Surrogate-model predictions for real and hypothetical materials (not calculations):

ML-RPBE run on C3 Mo1 Ti5 (010) surface (C2/m) finished: RPBE adsorption energy of CO = -2.7 eV
ML-RPBE run on Mg2 N1 Rh6 (100) surface (Fm-3m) finished: ΔE_S (RPBE) = -2.3 eV
an ML model of the study of adsorption in HSE06+D4 (starting from r²SCAN's structures) run on Al1 Ge1 V2 (111) surface (Fm-3m) finished: ΔE_ads(CO) at the HSE06-D4 level = -2.2 eV
ML-RPBE run on NbCo3Ga2 (P-3m1), (0001) surface finished: RPBE adsorption energy of OOH = 3.2 eV
ML-RPBE run on Ca4 Zn3 (11-23) surface (R-3m) finished: RPBE adsorption energy of CO = -0.9 eV
ML-DFT (r2SCAN) run on Ti3Po4 (P63/m), (11-20) surface finished: nitrogen adsorption energy calculated with the r²SCAN functional = -1.9 eV
ML-DFT (r2SCAN) run on Y4CSb2 (I4/mmm), (112) surface finished: fluorine adsorption energy calculated with the r²SCAN functional = -3.4 eV
ML-RPBE run on Al4 Ge1 N5 (001) surface (I4/m) finished: ΔE_H (RPBE) = -0.4 eV
ML-RPBE run on Al1 Pd2 Pr1 (210) surface (Pnma) finished: ΔE_H (RPBE) = -0.4 eV
ML-DFT (r2SCAN) run on Ge3 La1 Rh1 (100) surface (Pm-3n) finished: hydrogen adsorption energy calculated with the r²SCAN functional = -0.2 eV
ML-RPBE run on N1 O3 Ta4 (100) surface (Pm-3m) finished: ΔE_N (RPBE) = -1.7 eV
ML-RPBE run on P12 Re1 W5 (100) surface (Cmmm) finished: ΔE_S (RPBE) = -0.9 eV
ML-RPBE run on Mo2O5 (I-4), (110) surface finished: ΔE_O (RPBE) = -0.9 eV
ML-DFT (r2SCAN) run on Tm2SnTe (R-3m), (10-14) surface finished: hydrogen adsorption energy calculated with the r²SCAN functional = 0.1 eV
ML-RPBE run on La4AuC (C2/c), (010) surface finished: RPBE adsorption energy of CO = -2.2 eV
an ML model of the study of adsorption in HSE06 (starting from r²SCAN's structures) run on B6 Li1 N6 O6 Ti12 (0001) surface (P-62m) finished: E_ads(H) from HSE06 = 0.1 eV